Task: estimate the ML-DFT (r2SCAN) result for a neutral O vacancy (VO) in Ac2Ir2O7 (space group No. 227) (O-rich).
Answer: change in net magnetic moment 0.05 μ_B

Q: What does ML-DFT (r2SCAN) give for a neutral Ir vacancy (VIr) in TiIrP (space group No. 62) (Ir-rich)?
A: The change in net magnetic moment is 0.00 μ_B.

Q: What does ML-DFT (r2SCAN) give for a neutral Ba vacancy (VBa) in Ba2Cu11Si4S5 (space group No. 191) (Ba-rich)?
A: The change in net magnetic moment is 0.00 μ_B.

Task: estimate the ML-DFT (r2SCAN) result for a neutral Cu vacancy (VCu) in In2CuAl4 (space group No. 166) (Cu-rich).
Answer: change in net magnetic moment 0.00 μ_B

Task: estimate the ML-DFT (r2SCAN) result for a neutral O vacancy (VO) in Ba3Ti2O7 (space group No. 14) (O-rich).
Answer: change in net magnetic moment 0.00 μ_B

Q: What does ML-DFT (r2SCAN) give for a neutral P vacancy (VP) in MnFe4Ni2P (space group No. 140) (P-rich)?
A: The change in net magnetic moment is 1.55 μ_B.

Q: What does ML-DFT (r2SCAN) give for a neutral O vacancy (VO) in bismuth orthoarsenate (space group No. 2) (O-rich)?
A: The change in net magnetic moment is -0.01 μ_B.

Task: estimate the ML-DFT (r2SCAN) result for a neutral Se vacancy (VSe) in ordered KAl0.5In0.5Se2 (space group No. 1) (Se-rich).
Answer: change in net magnetic moment 0.00 μ_B

Task: estimate the ML-DFT (r2SCAN) result for a neutral Fe vacancy in Fe7AlO12 (space group P-1) (Fe-rich).
Answer: change in net magnetic moment 2.79 μ_B

Task: estimate the ML-r2SCAN+rVV10 result for a neutral Hg vacancy in CuHgTe2 (space group R3m) (Hg-rich).
Answer: change in net magnetic moment -0.01 μ_B

Task: estimate the ML-DFT (r2SCAN) result for a neutral O vacancy (VO) in RaTiSi3O9 (space group No. 182) (O-rich).
Answer: change in net magnetic moment 0.00 μ_B

Task: estimate the ML-DFT (r2SCAN) result for a neutral Hf vacancy (VHf) in SrTiHf2O7 (space group No. 63) (Hf-rich).
Answer: change in net magnetic moment 0.24 μ_B